Surrogate-model predictions

| Formula | Symmetry | System | Method | Result |
|---|---|---|---|---|
| α-quartz SiO2 | - | 1NN complex of a single C atom replacing Si with one Be atom in place of a host Si atom | ML-predicted HSE06 | binding energy (positive if they attract) (Fermi level at the conduction band's bottom) 0.01 eV |
| β-Ga2O3 | C2/m | H interstitial paired with interstitial K | ML-HSE06 | binding energy (positive if they attract) (H_i(+1) + K_i(+1) → H_i–K_i(+2)) -0.21 eV |